{"compound": "GdLuO", "space_group": "Pnma, orthorhombic", "method": "ML-DFT (r2SCAN)", "V/N [A^3/atom]": 20.8}
{"compound": "MnRuTi2", "space_group": "Pm-3m, cubic", "method": "ML-DFT (r2SCAN)", "V/N [A^3/atom]": 14.2}
{"compound": "Cs14Zr3Sb4Pt11Pb7", "space_group": "P-1, triclinic", "method": "ML-DFT (r2SCAN)", "V/N [A^3/atom]": 37.1}
{"compound": "Pd12VMg4Li2", "space_group": "R3m, rhombohedral", "method": "ML-DFT (r2SCAN)", "V/N [A^3/atom]": 15.1}
{"compound": "PIO4", "space_group": "P21/c, monoclinic", "method": "ML-r²SCANh", "V/N [A^3/atom]": 15.5}
{"compound": "Co3Li4Si3Sb2O16", "space_group": "Cm, monoclinic", "method": "ML-DFT (r2SCAN)", "V/N [A^3/atom]": 10.6}
{"compound": "Zn4Rh3", "space_group": "R-3, rhombohedral", "method": "ML-DFT (r2SCAN)", "V/N [A^3/atom]": 13.4}
{"compound": "PtFeF6", "space_group": "R-3, rhombohedral", "method": "ML-r²SCAN+U", "V/N [A^3/atom]": 12.9}
{"compound": "Sn6Fe5Cr", "space_group": "Immm, orthorhombic", "method": "ML-DFT (r2SCAN)", "V/N [A^3/atom]": 17.9}
{"compound": "Ba8Rh3Pt", "space_group": "R-3m", "method": "ML-DFT (r2SCAN)", "V/N [A^3/atom]": 42.8}
{"compound": "Be6MgY2", "space_group": "C2/m, monoclinic", "method": "ML-DFT (r2SCAN)", "V/N [A^3/atom]": 14.4}
{"compound": "Rb2LuCr5Te10", "space_group": "Pm", "method": "ML-hybrid DFT (HSE06)", "V/N [A^3/atom]": 30.8}
{"compound": "MnSnN2", "space_group": "C2/m", "method": "ML-hybrid DFT (HSE06)", "V/N [A^3/atom]": 12.5}
{"compound": "RbKMg2Sb2", "space_group": "Ibam, orthorhombic", "method": "ML-r²SCAN+rVV10", "V/N [A^3/atom]": 34.2}
{"compound": "Bi3Fe2TeS14Br2", "space_group": "P1, triclinic", "method": "ML-DFT (r2SCAN)", "V/N [A^3/atom]": 25.5}
{"compound": "Mg8V2Ge4Bi2O23", "space_group": "P21/m, monoclinic", "method": "ML-r²SCAN+U+rVV10", "V/N [A^3/atom]": 11.4}